At the ML-r²SCAN level, trigonal Pd₇Hf₂ (#162) shows a real part of the relative permittivity at 633 nm of 11.
At the ML-r²SCAN level, orthorhombic La₂AlGe₃ (#38) shows a real part of the relative permittivity at 633 nm of -1.
At the ML-r²SCAN level, orthorhombic Y₄PoSe₃ (#65) shows a real part of the relative permittivity at 633 nm of -4.
According to ML-r²SCAN, tetragonal Ti₃CuC (#127) has a real part of the relative permittivity at 633 nm of 5.
At the ML-r²SCAN level, orthorhombic Dy₄CoCu₃ (#25) shows a real part of the relative permittivity at 633 nm of -6.
According to ML-r²SCAN, tetragonal YRhBiO (#129) has a real part of the relative permittivity at 633 nm of 7.
According to ML-r²SCAN, monoclinic Co₆Ni₃Ir (#11) has a real part of the relative permittivity at 633 nm of -9.
At the ML-r²SCAN level, Sr15TaIn28Ni5 (F-43m) shows a real part of the relative permittivity at 633 nm of -6.
According to ML-r2SCAN+rVV10, monoclinic NaCuTe₅ (#8) has a real part of the relative permittivity at 633 nm of 0.
According to ML-r²SCAN, tetragonal Pu₂Ta₃Fe₃Co₄Pd₆ (#123) has a real part of the relative permittivity at 633 nm of 3.
At the ML-r²SCAN level, YAuIn4 (Pmma) shows a real part of the relative permittivity at 633 nm of -14.
According to ML-r²SCAN, orthorhombic Sc₉Ru₅Ge₈ (#71) has a real part of the relative permittivity at 633 nm of 5.
At the ML-r²SCAN level, hexagonal Ca₃Mg₃Pd₂Cu (#189) shows a real part of the relative permittivity at 633 nm of -13.
According to ML-r²SCAN, monoclinic Ba₆Hf₃Ni₁₅B₁₀ (#12) has a real part of the relative permittivity at 633 nm of 1.
According to ML-r²SCAN, tetragonal MnZn₅Ga₄CuRh (#109) has a real part of the relative permittivity at 633 nm of -5.
At the ML-r²SCAN level, orthorhombic Sr₃Fe₂Mg₃ (#63) shows a real part of the relative permittivity at 633 nm of -6.
At the ML-r2SCAN+U level, trigonal FeSnIrO₆ (#163) shows a real part of the relative permittivity at 633 nm of 5.
At the ML-r²SCAN level, tetragonal FePd₅Ni₄ (#123) shows a real part of the relative permittivity at 633 nm of -13.
According to ML-r²SCAN, hexagonal Ca₆PtTe₂ (#189) has a real part of the relative permittivity at 633 nm of -3.
At the ML-r²SCAN level, orthorhombic ordered Hf₀.₅Ti₀.₅Ge (#26) shows a real part of the relative permittivity at 633 nm of 2.
At the ML-r²SCAN level, orthorhombic Rh₂NiGe (#69) shows a real part of the relative permittivity at 633 nm of -2.
According to ML-r²SCAN, monoclinic Ni₇Nb₃ (#12) has a real part of the relative permittivity at 633 nm of 7.
At the ML-r²SCAN level, hexagonal Ag₃Cu₂O₄ (#186) shows a real part of the relative permittivity at 633 nm of 5.
According to ML-r²SCAN, tetragonal LaPd₂Ge₂ (#129) has a real part of the relative permittivity at 633 nm of -5.